Surrogate-model predictions

According to ML-DFT-HSE06, As on N's site next to interstitial N in wurtzite AlN (P63mc) has a binding energy (positive if they attract) (As_N(+2) + N_i(+2) → As_N–N_i(+4)) of 1.21 eV.
At the ML-DFT-HSE06 level, Si substituting for Ti adjacent to C substituting for O in anatase titanium(IV) oxide shows a binding energy (positive if they attract) (C_O(+2) + Si_Ti(0) → C_O–Si_Ti(+2)) of 1.2 eV.
According to ML-estimated DFT-r2SCAN, Na migration by the interstitial mechanism in LiTaO3 (R3c) (rhombohedral, charge +1) has a migration barrier of 1.46 eV.
At the ML-DFT-HSE06 level, interstitial Ni adjacent to interstitial H in monoclinic gallia shows a binding energy (positive if they attract) (between neutral defects) of 0.26 eV.
According to ML-predicted DFT-HSE06, Ti substituting for Si adjacent to In substituting for Hf in zircon-type hafnium(IV) silicate has a binding energy (positive if they attract) (In_Hf(-1) + Ti_Si(-2) → In_Hf–Ti_Si(-3)) of -0.48 eV.
At the ML-DFT-HSE06 level, Ti substituting for Hf adjacent to Ta substituting for Hf in baddeleyite-type hafnium dioxide shows a binding energy (positive if they attract) (Ta_Hf(-1) + Ti_Hf(-2) → Ta_Hf–Ti_Hf(-3)) of -0.31 eV.
At the estimated DFT-HSE06 level, Y substituting for Al adjacent to Li substituting for Al in theta-aluminium oxide shows a binding energy (positive if they attract) (between neutral defects) of 0.53 eV.
At the ML-predicted DFT-HSE06 level, As interstitial migration in cubic Cu$_2$O (dicopper oxide) (Pn$\bar{3}$m) (cuprite, +1 charge state) shows a migration barrier of 0.65 eV.
At the ML-estimated DFT-HSE06 level, interstitial Li adjacent to interstitial K in wurtzite gallium mononitride (P6$_3$mc) shows a binding energy (positive if they attract) (K_i(+1) + Li_i(+1) → K_i–Li_i(+2)) of -0.28 eV.
According to ML-predicted DFT-HSE06, interstitial Cr adjacent to a vacancy on the O sublattice in bromellite (beryllium monoxide) has a binding energy (positive if they attract) (v_O(-2) + Cr_i(0) → v_O–Cr_i(-2)) of 4.61 eV.
According to ML-predicted DFT-HSE06, interstitial H adjacent to Ta substituting for Ge in hexagonal germanium oxide has a binding energy (positive if they attract) (Ta_Ge(+1) + H_i(+1) → Ta_Ge–H_i(+2)) of -0.63 eV.
According to estimated DFT-HSE06, interstitial vanadium adjacent to interstitial Mn in diamond cubic elemental silicon (remark: shallow levels aren't counted) has a transition level above valence band (+1/0) of 0.79 eV.
At the ML-DFT-HSE06 level, Al on In's site next to Y on In's site in zinc-blende InP (F-43m) shows a binding energy (positive if they attract) (Fermi level at mid-gap) of 0 eV.
According to ML-DFT-r2SCAN, vacancy-mediated Ta diffusion on the B sublattice in cubic BAs (boron monoarsenide) (F$\bar{4}$3m) (zinc-blende, -2 charge state) has a migration barrier of 3.51 eV.
At the ML-estimated DFT-HSE06 level, vacancy-mediated Ba diffusion on the Y sublattice in cubic Y$_2$O$_3$ (yttrium(III) oxide) (Ia$\bar{3}$) (bixbyite, -4 charge state) shows a migration barrier of 2.69 eV.
At the ML-estimated DFT-HSE06 level, Ti substituting for Zr adjacent to Ta substituting for Zr in monoclinic zirconium oxide shows a binding energy (positive if they attract) (Fermi level at mid-gap) of 0.08 eV.
According to ML-DFT-HSE06, P interstitial migration in cubic GaSb (gallium(III) antimonide) (F$\bar{4}$3m) (zinc-blende, neutral) has a migration barrier of 0.65 eV.
At the ML-predicted DFT-HSE06 level, interstitial Li adjacent to interstitial H in zinc-blende Si$_{0.5}$Ge$_{0.5}$ (ordered arrangement of the alloy atoms) shows a binding energy (positive if they attract) (between neutral defects) of 1.69 eV.
According to ML-predicted DFT-HSE06, Al on Si's site next to vanadium (V, which isn't a vacancy) on C's site in 3C-SiC (F-43m) has a binding energy (positive if they attract) (Al_Si(-1) + vanadium_C(+1) → Al_Si–vanadium_C(0)) of 0.79 eV.
According to ML-DFT-HSE06, Te substituting for N adjacent to As substituting for N in sinoite (disilicon dinitride oxide) has a binding energy (positive if they attract) (As_N(+1) + Te_N(+2) → As_N–Te_N(+3)) of -0.27 eV.
According to ML-predicted DFT-HSE06, C on Te's site next to Y on Cd's site in zinc-blende CdTe (F-43m) has a binding energy (positive if they attract) (between neutral defects) of 1.52 eV.
According to ML-predicted DFT-HSE06, Ti substituting for Ce adjacent to Sc substituting for Ce in fluorite cerium(IV) oxide (remark: shallow levels aren't counted) has a transition level above valence band (+2/+1) of 0.65 eV.
According to ML-estimated DFT-HSE06, Ba on Al's site next to Lu on Al's site in zinc-blende AlAs (F-43m) has a binding energy (positive if they attract) (Ba_Al(-1) + Lu_Al(0) → Ba_Al–Lu_Al(-1)) of 0.04 eV.
At the ML-estimated DFT-HSE06 level, a native O interstitial adjacent to P substituting for Hf in monoclinic ordered Hf$_{0.5}$Zr$_{0.5}$O$_2$ (Pc) (ordered arrangement of the alloy atoms) shows a binding energy (positive if they attract) (P_Hf(+1) + O_i(-2) → P_Hf–O_i(-1)) of 1.19 eV.
According to estimated DFT-HSE06, interstitial Co adjacent to a substitutional F atom in diamond (carbon) (remark: shallow levels aren't counted) has a transition level above valence band (+2/+1) of 0.5 eV.
According to surrogate DFT-HSE06, Mg substituting for Si adjacent to As substituting for N in beta-trisilicon tetranitride (P6$_3$/m) (remark: shallow levels aren't counted) has a transition level below conduction band (-1/-2) of 2.73 eV.
At the estimated DFT-HSE06 level, interstitial Na adjacent to interstitial C in rock-salt magnesium monoxide (remark: shallow levels aren't counted) shows a transition level above valence band (+5/+3) of 1.14 eV.
According to surrogate DFT-HSE06, interstitial H adjacent to interstitial Be in zincite (zinc monoxide) has a binding energy (positive if they attract) (between neutral defects) of -0.27 eV.
According to ML-DFT-HSE06, P substituting for S adjacent to Be substituting for Mo in molybdenite (molybdenum(IV) sulfide) (P6$_3$/mmc) has a binding energy (positive if they attract) (Be_Mo(-1) + P_S(-1) → Be_Mo–P_S(-2)) of 0.35 eV.
At the surrogate DFT-HSE06 level, interstitial Li adjacent to S substituting for As in ZB gallium monoarsenide shows a binding energy (positive if they attract) (between neutral defects) of -0.03 eV.
At the ML-DFT-HSE06 level, Re on Sn's site next to Sb on Sn's site in rutile SnO2 (P42/mnm) shows a binding energy (positive if they attract) (Fermi level at the valence band's top) of -1 eV.
At the ML-estimated DFT-r2SCAN level, Cd interstitial migration in trigonal SiO$_2$ (silicon(IV) oxide) (P3$_2$21) (α-quartz, +2 charge state) shows a migration barrier of 0.12 eV.